According to ML-r²SCAN, (Al2O3)0.55(SiO2)0.264(HfO2)0.186 glass (remark: a learned potential made the glass) has an ε(0) of 8.8.
According to ML-r²SCAN, amorphous Al63Fe29Te8 oxide (remark: a learned potential made the glass) has an ε(0) of 10.9.
At the ML-r²SCAN level, (SiO2)0.62(WO3)0.32(GeO2)0.06 glass (remark: a learned potential made the glass) shows an ε(0) of 5.52.
According to ML-r²SCAN, (HfO2)0.629(Lu2O3)0.145(Al2O3)0.113(SiO2)0.113 glass (remark: a learned potential made the glass) has an ε(0) of 14.6.
According to ML-r²SCAN, Si7As26Se67 glass (remark: a learned potential made the glass) has an ε(0) of 9.1.
At the ML-r²SCAN level, (ZnO)0.857(Ga2O3)0.058(MgO)0.063(WO3)0.021 glass (remark: a learned potential made the glass) shows an ε(0) of 12.3.
At the ML-r²SCAN level, (SiO2)0.638(WO3)0.191(B2O3)0.064(TeO2)0.106 glass (remark: a learned potential made the glass) shows an ε(0) of 5.59.
According to ML-r²SCAN, amorphous B48N52 at 2.359 g/cm³ (remark: a learned potential made the glass) has an ε(0) of 6.54.